Q: What does ML-r2SCAN give for La3AlZn4Ag4 in P4/nmm?
A: The absorptive part of the interband relative permittivity at 1.5 eV is 20.1.

Task: estimate the ML-r2SCAN result for triclinic Al2AsP in P-1, #2.
Answer: mean longitudinal optical phonon energy 55.0 meV

Q: What does ML-r2SCAN give for cubic Hf3NbSiN3 in Fm-3m, #225?
A: The absorptive part of the interband relative permittivity at 2 eV is 16.9.

Q: What does ML-r2SCAN give for Sr2MnZn in Amm2?
A: The spin polarization of the current is 11 %.

Q: What does ML-r²SCAN and HSE06 give for hexagonal Na6SnS4 in P63mc, #186?
A: The longitudinal g_max is 147 mV m/N.

Task: estimate the ML-r2SCAN result for tetragonal MgCl2 in I41/acd, #142.
Answer: estimated bandgap volume deformation potential α_V -2.78 eV

Task: estimate the ML-r2SCAN result for trigonal Cs2PtAs2S6 in P-3, #147.
Answer: estimated bandgap volume deformation potential α_V -0.08 eV

Task: estimate the ML-r2SCAN result for tetragonal ScAs3O9 in P41, #76.
Answer: highest figure of merit for piezoelectric energy harvesting 0.36 GPa

Task: estimate the ML-r²SCAN+rVV10 result for tetragonal Tl2SeI2Br4 in I4/m, #87.
Answer: m_e* in the ab plane 0.71 mₑ

Task: estimate the ML-HSE06+SOC result for AlGaN (Al content 50%)/InAlN (In content 25%), coherently strained to (0001)-oriented Al0.75Ga0.25N.
Answer: estimated E_g(In0.25Al0.75N) 3.42 eV

Task: estimate the ML-r2SCAN result for LiAuSb in F-43m (remark: probably metallic, and in good metals electrons carry most of the heat).
Answer: glass limit of κ_lat 0.417 W/m-K

Task: estimate the ML-r²SCAN+rVV10 result for the Os(0001)–Hf-terminated SrHfO3(010) interface.
Answer: interface spacing 2.16 Å